# Neural-network predictions

When amorphous Ge<sub>9</sub>Se<sub>52</sub>Si<sub>17</sub>Te<sub>22</sub> is calculated with ML-r2SCAN+rVV10 (remark: a learned potential made the glass), the formation energy relative to the pure elements is -0.22 eV atom⁻¹.

We ran ML-r2SCAN+rVV10 on HgZnSeI<sub>2</sub> [Cm, #8] and found that its heat of formation is -0.49 eV atom⁻¹.

When monolayer BiOBr on VTe2 is calculated with ML-r2SCAN+rVV10 with HSE06 band edges (remark: this method failed a lab check), the n-type barrier height is -0.01 eV.

When CoCu2GeAs3 [P21/c] is calculated with ML-HSE06 with spin-orbit coupling, the predicted VBM–CBM gap is 0.00 eV.

We ran ML-HSE06 + spin-orbit coupling on the junction between In<sub>0.1875</sub>Ga<sub>0.8125</sub>As<sub>0.1875</sub>P<sub>0.8125</sub> and Si<sub>1−x</sub>Ge<sub>x</sub> (x = 0.875) on a (001) Zn<sub>0.5625</sub>Cd<sub>0.4375</sub>S substrate (remark: this method failed a lab check) and found that its conduction-band edge of the second layer above that of the first layer is -0.19 eV.

We ran ML-r²SCAN on BaGa<sub>2</sub>Si<sub>2</sub> [Cmcm, #63] and found that its plasma frequency is 2.36 eV.

When Ge/In0.375Al0.625As0.6875P0.3125 on GaAs(001) is calculated with ML-HSE06 + spin-orbit coupling (remark: this method failed a lab check), the conduction-band edge of the second layer above that of the first layer is 0.17 eV.

We ran ML-r2SCAN with HSE06 band edges on an YCu<sub>2</sub> contact to Ge(111) (remark: this method failed a lab check) and found that its n-type barrier height is 0.35 eV.

We ran ML-r²SCAN on the (112) surface of SrCuAgGe<sub>2</sub> [I-4m2, #119] and found that its surface energy per unit area is 0.84 J/m^2.

When Se at the I position (SeI) in ZrI<sub>2</sub> (zirconium(II) iodide) [P2<sub>1</sub>/m, #11] is calculated with ML-r2SCAN+rVV10 with HSE06 band edges (remark: further charges may be stable), the ε(1-/0) − E<sub>v</sub> is 0.50 eV.

When amorphous As<sub>48</sub>S<sub>52</sub> is calculated with ML-r2SCAN+rVV10 (remark: a learned potential made the glass), the tensile modulus is 15.5 GPa.

When a PdSn<sub>4</sub> contact to BeTe(001) is calculated with ML-r²SCAN, the interfacial energy γ is 0.54 J/m^2.

When BeGeN<sub>2</sub> [P-4m2, #115] is calculated with ML-r2SCAN, quasi-harmonic to first order, the direction-averaged linear expansion coefficient α<sub>L</sub>(300 K) computed with the r2SCAN functional is 3.7 10⁻⁶/K.

When the (112) surface of Ac<sub>2</sub>RhGaO<sub>6</sub> [P2<sub>1</sub>/c, #14] is calculated with ML-r²SCAN, the ionization potential (IP) is 4.97 eV.

We ran ML-r²SCAN on crystalline HfMoC2 on amorphous SiO2 (remark: a learned potential made the glass; this method failed a lab check) and found that its effective work function is 3.94 eV.

When Ni<sub>2</sub>GeCl<sub>8</sub> [C2/m, #12] (evaluated at temperature T = 300 K) is calculated with ML-r2SCAN+U, the phonon thermal conductivity of the isotopically pure crystal is 2.04 W/mK.

When RuOsSi<sub>4</sub> [Cmce, #64] is calculated with ML-r²SCAN, the modulus of rigidity (G) is 128 GPa.

When SrPd<sub>4</sub>Si<sub>2</sub> [Cmmm, #65] is calculated with ML-r²SCAN, the heat of formation is -0.70 eV atom⁻¹.

We ran ML-r2SCAN+U and HSE06 on Li2FeO3 [C2/c] and found that its optical dielectric constant is 5.36.

We ran ML-r2SCAN+rVV10 with HSE06 band edges on ErMg(110) deposited on AgCoO<sub>2</sub>(0001) (remark: this method failed a lab check; 4f levels left out) and found that its n-type barrier height is 1.10 eV.

When Li2HfAs2 [P-3m1] is calculated with ML-r²SCAN, the compression modulus is 66 GPa.

We ran ML-r2SCAN+rVV10 on Cu in dilute solid solution in Bi (elemental bismuth) [R-3m, #166] and found that its solution enthalpy referenced to the pure solute element is 1.65 eV.

When K<sub>8</sub>Ca<sub>4</sub>Te<sub>7</sub>Se [P-3m1, #164] is calculated with ML-HSE06 with spin-orbit coupling where it matters, averaged at 300 K, over all directions, the direction-averaged hole mass from HSE06 is 1.30 m0.

We ran ML-r²SCAN on the (100) surface of Hf5IrBi2 [I4/mcm] and found that its surface energy per unit area is 0.99 J/m^2.

We ran ML-r2SCAN+rVV10 on KCeYTlSe<sub>2</sub>S<sub>2</sub> [P2/m, #10] and found that its hole mass is 35 m0.

When O at the F position (OF) in ZnF<sub>2</sub> (zinc(II) fluoride) [P4<sub>2</sub>/mnm, #136] is calculated with ML-DD-RSH-CAM (remark: further charges may be stable), the ε(0/1+) − E<sub>v</sub> is 2.70 eV.

We ran ML-r²SCAN on the Fe–Ge exchange defect in Sr<sub>2</sub>EuCr<sub>2</sub>Fe<sub>4</sub>Ge<sub>6</sub> [P2<sub>1</sub>/c, #14] (charge: 0) and found that its E<sub>f</sub> (close antisite pair) is 1.65 eV.

We ran ML-r2SCAN with HSE06 band edges on a NiSi contact to AlGaN<sub>2</sub>(000-1) (remark: this method failed a lab check) and found that its n-type barrier height is 1.17 eV.

We ran ML-r2SCAN, quasi-harmonic to first order on Sc6AsP5 [C2/m] and found that its direction-averaged linear expansion coefficient α<sub>L</sub>(300 K) computed with the r2SCAN functional is 9.9 10⁻⁶/K.

We ran ML-r2SCAN+rVV10 with HSE06 band edges on Co(0001) on a KTaO<sub>3</sub>(110) substrate and found that its n-type barrier height is -0.26 eV.

We ran ML-r²SCAN on YMn6Zn6 [P6/mmm] and found that its modulus of rigidity (G) is 55 GPa.

When amorphous Y<sub>2</sub>O<sub>3</sub>-SiO<sub>2</sub>-Al<sub>2</sub>O<sub>3</sub>-La<sub>2</sub>O<sub>3</sub> (31.2 mol% Y<sub>2</sub>O<sub>3</sub>, 6.4 mol% Al<sub>2</sub>O<sub>3</sub> and 4.3 mol% La<sub>2</sub>O<sub>3</sub>, balance SiO<sub>2</sub>) is calculated with an ML model of a learned potential, the density ρ is 4.02 g cm⁻³.